Properties predicted by machine learning for possibly hypothetical materials (not calculations):

N impurity in Al at T = 750 K
functional: ML-DFT-r2SCAN
free energy change per solute atom on segregation from the bulk to grain boundaries: -0.33 eV

YScO3/NaTaO3 on PrScO3(001)
functional: an ML model of a dielectric-dependent hybrid + spin-orbit coupling
remark: this method failed a lab check
electron barrier from YScO$_3$ into NaTaO$_3$: -2.43 eV

Th$_5$SnH$_8$N$_6$ (P2$_1$)
functional: ML-r2SCAN+rVV10
estimated bandgap energy: 0.83 eV

Ba3Al3As5 (R-3c), K on Ba's site, in the growth that favours it most
functional: ML-r2SCAN+rVV10 with HSE06 band edges
remark: further charges may be stable
formation energy with the Fermi level at midgap: -0.24 eV

Ti$_3$Mn$_3$CN (Immm)
functional: ML-r2SCAN, quasi-harmonic to first order
average linear CTE at 300 K (r2SCAN): 7.9 10⁻⁶/K

Sr$_4$HfN$_4$ (P$\bar{1}$)
functional: ML-r2SCAN+rVV10
isotopically pure average lattice thermal conductivity at 300 K (r2SCAN, BTE): 3.2 W/m·K

1L-Sb$_2$Te$_3$/TiTe$_2$
functional: ML-r2SCAN+rVV10
rigid work of separation: 0.26 J m⁻²

Ca$_3$LaPd$_2$Ti$_2$O$_{12}$ (P1), (112)-oriented surface
functional: ML-DFT-r2SCAN
E$_{surf}$: 1.24 J m⁻²